Neural-network predictions for real and hypothetical materials (not first-principles results).

ML-r2SCAN meta-GGA predicts that AlInMg3N4 [No. 156] has a density of 4.1 g/cm3.
ML-r2SCAN meta-GGA gives Ti2CuSi [P-1] a lowest of the three principal unscreened plasma energies of 2.3 eV.